Output of a DFT surrogate for materials that may not exist (not simulated directly)

ML-HSE06 + SOC run on In0.375Ga0.625P/In0.5Al0.5As on GaAs(001) (remark: this method failed a lab check) finished: hole barrier from the first layer into the second = -0.33 eV
ML-HSE06 + SOC run on In0.625Ga0.375As0.875Sb0.125/Hg0.25Cd0.75S0.4375Se0.5625 heterojunction on a (001) InP substrate (remark: this method failed a lab check) finished: hole barrier from the first layer into the second = 0.93 eV
ML-HSE06 + SOC run on Zn0.3125Mg0.6875S0.9375Te0.0625/GaAs0.8125P0.1875 on GaAs(001) (remark: this method failed a lab check) finished: hole barrier from the first layer into the second = -1.56 eV
ML-HSE06 + SOC run on AlAs0.125P0.875/In0.25Al0.75As0.875Sb0.125 heterojunction on a (110) Ge substrate (remark: this method failed a lab check) finished: hole barrier from the first layer into the second = -0.87 eV
ML-HSE06 + SOC run on MgS0.1875Se0.8125/GaAs0.5Sb0.5 on In0.75Al0.25P(110) (remark: this method failed a lab check) finished: hole barrier from the first layer into the second = -2.37 eV
ML-HSE06 + SOC run on GaAs0.5P0.5/In0.375Ga0.625P on Al0.3125Ga0.6875P(001) (remark: this method failed a lab check) finished: hole barrier from the first layer into the second = 0.20 eV
ML-HSE06 + SOC run on In0.25Al0.0625Ga0.6875Sb/In0.75Ga0.25As heterojunction on a (001) GaSb substrate (remark: this method failed a lab check) finished: hole barrier from the first layer into the second = 0.55 eV
ML-HSE06 + SOC run on In0.3125Al0.6875P/Al0.375Ga0.625As heterojunction on a (001) In0.5Ga0.5P substrate (remark: this method failed a lab check) finished: hole barrier from the first layer into the second = -0.60 eV
ML-HSE06 + SOC run on AlAs0.3125Sb0.6875/In0.1875Ga0.8125Sb heterojunction on a (001) In0.1875Ga0.8125Sb substrate (remark: this method failed a lab check) finished: hole barrier from the first layer into the second = -0.49 eV
ML-HSE06 + SOC run on Al0.375Ga0.625As0.875P0.125/zinc selenide heterojunction on a (001) InP substrate (remark: this method failed a lab check) finished: hole barrier from the first layer into the second = 0.68 eV
ML-HSE06 + SOC run on Al0.4375Ga0.5625Sb/indium antimonide heterojunction on a (001) InSb substrate (remark: this method failed a lab check) finished: hole barrier from the first layer into the second = 0.07 eV
ML-HSE06 + SOC run on GaAs0.5Sb0.5/In0.8125Al0.1875As heterojunction on a (001) In0.5Al0.5P substrate (remark: this method failed a lab check) finished: hole barrier from the first layer into the second = 0.45 eV
ML-HSE06 + SOC run on In0.3125Ga0.6875As0.375Sb0.625/In0.75Ga0.25As0.4375Sb0.5625 heterojunction on a (001) GaSb substrate (remark: this method failed a lab check) finished: hole barrier from the first layer into the second = -0.02 eV
ML-HSE06 + SOC run on germanium/In0.125Al0.875As heterojunction on a (001) In0.125Ga0.875As substrate (remark: this method failed a lab check) finished: hole barrier from the first layer into the second = 1.09 eV
ML-HSE06 + SOC run on Al0.5625Ga0.4375N/zinc oxide heterojunction on a (0001) CdO substrate (remark: this method failed a lab check) finished: hole barrier from the first layer into the second = -0.14 eV
ML-HSE06 + SOC run on In0.75Ga0.25As/InP on InAs(001) (remark: this method failed a lab check) finished: hole barrier from the first layer into the second = 0.31 eV
ML-HSE06 + SOC run on MgS0.3125Se0.6875/In0.125Al0.625Ga0.25As0.5Sb0.5 heterojunction on a (001) ZnS0.4375Te0.5625 substrate (remark: this method failed a lab check) finished: hole barrier from the first layer into the second = -2.29 eV
ML-HSE06 + SOC run on aluminum arsenide/In0.1875Al0.8125As0.9375Sb0.0625 heterojunction on a (110) In0.1875Ga0.8125P substrate (remark: this method failed a lab check) finished: hole barrier from the first layer into the second = -0.36 eV
ML-HSE06 + SOC run on Mg0.3125Cd0.0625Zn0.625O/zinc oxide heterojunction on a (10−10) Cd0.1875Zn0.8125O substrate (remark: this method failed a lab check) finished: hole barrier from the first layer into the second = -0.26 eV
ML-HSE06 + SOC run on In0.625Ga0.375P/Al0.9375Ga0.0625P heterojunction on a (001) InSb substrate (remark: this method failed a lab check) finished: hole barrier from the first layer into the second = 0.17 eV
ML-HSE06 + SOC run on In0.625Ga0.375As/InAs on AlAs0.25Sb0.75(001) (remark: this method failed a lab check) finished: hole barrier from the first layer into the second = 0.05 eV
ML-HSE06 + SOC run on Al0.625Ga0.375P/Al0.75Ga0.25P heterojunction on a (001) GaAs0.25P0.75 substrate (remark: this method failed a lab check) finished: hole barrier from the first layer into the second = 0.08 eV
ML-HSE06 + SOC run on In0.75Al0.25As/AlAs0.5Sb0.5 heterojunction on a (110) In0.3125Ga0.6875Sb substrate (remark: this method failed a lab check) finished: hole barrier from the first layer into the second = -0.07 eV
ML-HSE06 + SOC run on gallium arsenide/Al0.125Ga0.875As heterojunction on a (110) Al0.1875Ga0.8125P substrate (remark: this method failed a lab check) finished: hole barrier from the first layer into the second = 0.09 eV
ML-HSE06 + SOC run on gallium antimonide/In0.75Al0.25P heterojunction on a (001) In0.8125Al0.1875Sb substrate (remark: this method failed a lab check) finished: hole barrier from the first layer into the second = 0.67 eV
ML-HSE06 + SOC run on GaAs0.4375P0.5625/Al0.0625Ga0.9375As on GaAs(001) (remark: this method failed a lab check) finished: hole barrier from the first layer into the second = -0.12 eV
ML-HSE06 + SOC run on indium arsenide/GaAs0.3125Sb0.6875 heterojunction on a (001) GaAs substrate (remark: this method failed a lab check) finished: hole barrier from the first layer into the second = -0.49 eV
ML-HSE06 + SOC run on gallium antimonide/InAs0.4375Sb0.5625 heterojunction on a (001) InP substrate (remark: this method failed a lab check) finished: hole barrier from the first layer into the second = 0.06 eV
ML-HSE06 + SOC run on In0.75Al0.25P/Si0.9375Ge0.0625 heterojunction on a (001) Si substrate (remark: this method failed a lab check) finished: hole barrier from the first layer into the second = -0.02 eV
ML-HSE06 + SOC run on indium arsenide/In0.0625Al0.9375Sb heterojunction on a (110) GaSb substrate (remark: this method failed a lab check) finished: hole barrier from the first layer into the second = -0.30 eV
ML-HSE06 + SOC run on Si0.96875Sn0.03125/Si0.84375Ge0.15625 heterojunction on a (001) Si0.75Ge0.25 substrate (remark: this method failed a lab check) finished: hole barrier from the first layer into the second = -0.04 eV
ML-HSE06 + SOC run on indium arsenide/Al0.375Ga0.625Sb heterojunction on a (001) InAs0.875Sb0.125 substrate (remark: this method failed a lab check) finished: hole barrier from the first layer into the second = -0.40 eV